# Machine-learning estimates for materials that may not exist

formula & symmetry & functional & estimated E$_{gap}$ [eV] \\
\hline
Li$_{9}$NiSn$_{3}$P$_{2}$Pd$_{3}$ & Amm2, no. 38 & ML-r2SCAN & 0.00 \\
Sc$_{2}$MnGeSi & C2/m, no. 12 & ML-r2SCAN & 0.00 \\
NiAu5 & Cmmm & ML-r2SCAN & 0.00 \\
InBP$_{2}$ & I-42d, no. 122 & ML-optB86b-vdW & 1.03 \\
CoCuRu2Sn4 & C2/m & ML-r2SCAN & 0.00 \\
LaHfUO$_{5}$ & Pbca, no. 61 & ML-r2SCAN & 0.65 \\
NPbSr$_{2}$Y & P4/mmm & ML-r²SCAN+rVV10 & 0.00 \\
Ba$_{3}$Al$_{4}$Zn$_{24}$Ga$_{3}$Cu$_{6}$ & R3m, no. 160 & ML-r2SCAN & 0.00 \\
CaAgAu$_{2}$ & Cmcm, no. 63 & ML-r2SCAN & 0.00 \\
HfZn5Mo4 & P4/mmm & ML-r2SCAN & 0.00 \\
Co7(HVO4)4(VO4)2 & P-1 & ML-r²SCAN+U & 2.18 \\
CdH$_{15}$C$_{20}$SeBr$_{3}$ & P2$_{1}$/m, no. 11 & ML-r²SCAN+rVV10 & 1.39 \\
Ag$_{2}$FePt$_{4}$Zr & P$\bar{6}$m2 & ML-r2SCAN & 0.00 \\
Sc$_{7}$SbSe$_{5}$ & Cmcm, no. 63 & ML-r²SCAN+rVV10 & 0.00 \\
Au$_{3}$ZnBi$_{2}$ & Cmcm, no. 63 & ML-r²SCAN+rVV10 & 0.00 \\
KSi$_{10}$TePdO$_{23}$ & P-1, no. 2 & ML-r²SCAN+rVV10 & 1.27 \\
MgRh$_{2}$Pb$_{2}$ & P-3m1, no. 164 & ML-r2SCAN & 0.00 \\
Ba$_{3}$V(BC$_{3}$)$_{3}$ & R-3, no. 148 & ML-r²SCAN+U & 0.00 \\
InSnSe$_{2}$ & R-3m, no. 166 & ML-r²SCAN+rVV10 & 0.00 \\
Mg6Ti2O9 & C2/m & ML-r²SCAN+U & 1.34 \\
AgGaCr$_{4}$S$_{8}$ & F-43m, no. 216 & ML-r2SCAN & 0.99 \\
HfPb$_{3}$O$_{8}$ & P2/c, no. 13 & ML-r2SCAN & 0.83 \\
AgCdF4 & I4/mcm & ML-r2SCAN & 1.27 \\
Sr3CaSb2O & Immm & ML-r²SCAN+rVV10 & 1.17 \\